Estimates, from a fitted model

ML-estimated Young's modulus [GPa]
Mn₂.₇₄Fe₀.₅Si₀.₅P₀.₂₆ = 210
Sc0.43Yb1.57Si2O7 = 193
Fe₃.₃Ge₀.₇N₀.₈₆ = 185
Pt₃CaO₄ = 166
CrTiTaNbHfC₅ = 459
ScSn₈Fe₄ = 129
YTaC = 164
Na3AlO3 = 80
cubic Ni₀.₄V₀.₆C [Fm3̄m] = 319
Nb₀.₈Mo₀.₂ = 120
Co13Zn126 = 121
ScC₃WRh = 304
InNbBa₂S₆ = 70
cubic HfSi₀.₀₉₈C₀.₈₈₂ [Fm3̄m] = 402
TaMn = 298
Ti0.2Mo0.8C = 500